Estimated by a model fitted to DFT

* monoclinic HfO2 (P21/c, #14), vacancy-sodium pair (V_Hf–Na_i): ML-estimated DFT-HSE06 binding energy (positive if they attract) (v_Hf(-1) + Na_i(+1) → v_Hf–Na_i(0)) 2.39 eV
* cubic AsB (F-43m, #216), vacancy-nitrogen pair (V_As–N_i): ML-estimated DFT-HSE06 binding energy (positive if they attract) (v_As(+1) + N_i(0) → v_As–N_i(+1)) 3.08 eV
* corundum Al2O3, migration of the S_O–V_O pair, -2 charge state: ML-DFT-r2SCAN migration barrier 5.2 eV
* alpha-quartz O2Si (P3221, #154), boron-tellurium pair (B_Si–Te_O): ML-estimated DFT-HSE06 (remark: shallow levels aren't counted) transition level above valence band (+3/+1) 0.59 eV
* rutile GeO2 (P42/mnm, #136), defect pair of antimony at the germanium position and vanadium at an interstitial site: estimated DFT-HSE06 binding energy (positive if they attract) (Sb_Ge(+1) + vanadium_i(+1) → Sb_Ge–vanadium_i(+2)) -0.19 eV
* Si2N2O (Cmc21), Ca on Si's site next to W on Si's site: ML-DFT-HSE06 binding energy (positive if they attract) (Ca_Si(0) + W_Si(+2) → Ca_Si–W_Si(+2)) 0.93 eV
* cubic Y2O3 (Ia-3), C on O's site next to C on O's site: surrogate DFT-HSE06 (remark: shallow levels aren't counted) transition level above valence band (+4/+2) 1.99 eV
* 3C-GaP, nickel-oxygen pair (Ni_Ga–O_P): estimated DFT-HSE06 (remark: shallow levels aren't counted) transition level above valence band (0/-2) 1.83 eV
* zinc-blende AlAs, copper interstitial migration, neutral: surrogate DFT-r2SCAN migration barrier 0.4 eV
* ZnTe (F-43m), Cu on Zn's site next to Lu on Zn's site: ML-DFT-HSE06 (remark: shallow levels aren't counted) transition level above valence band (+1/0) 0.05 eV
* zinc-blende ZnS (F-43m), Br on S's site next to Y on Zn's site: ML-DFT-HSE06 (remark: shallow levels aren't counted) transition level below conduction band (+2/0) 0.88 eV
* monoclinic O2Zr, indium-titanium pair (In_Zr–Ti_Zr): estimated DFT-HSE06 (remark: shallow levels aren't counted) transition level above valence band (-1/-2) 3.98 eV
* 3C-CSi, gallium-nitrogen pair (Ga_Si–N_i): ML-estimated DFT-HSE06 binding energy (positive if they attract) (Ga_Si(0) + N_i(+1) → Ga_Si–N_i(+1)) 1.16 eV
* InGaZnO4 (P2/m), Ga on Zn's site next to Mn on In's site, an ordered alloy: ML-predicted DFT-HSE06 (remark: shallow levels aren't counted) transition level below conduction band (+2/+1) 2.45 eV
* O4SiZr (I41/amd, #141), beryllium-strontium pair (Be_Si–Sr_Zr): ML-estimated DFT-HSE06 (remark: shallow levels aren't counted) transition level above valence band (-3/-4) 2.76 eV
* HfO4Zr (Pc, #7), magnesium-oxygen pair (Mg_Hf–O_Hf), ordered alloy: estimated DFT-HSE06 binding energy (positive if they attract) (Mg_Hf(-2) + O_Hf(-1) → Mg_Hf–O_Hf(-3)) 0.27 eV